Surrogate-model predictions

4H-SiC (P63mc), complex of the Hf-on-Si substitution and F at a site normally held by C at nearest-neighbour separation / estimated HSE06 (remark: shallow levels aren't counted) / transition level above valence band (+1/0) 2.35 eV
monoclinic HfO2, vacancy-mediated C_O (V_O partner) [+2] / estimated r2SCAN / diffusion barrier 2.27 eV
alpha-Al2O3 (R-3c), extra Cu atom between lattice sites directly beside the H interstitial / ML-predicted HSE06 (remark: shallow levels aren't counted) / thermodynamic charge transition level (+4/+3) from the valence band 0.38 eV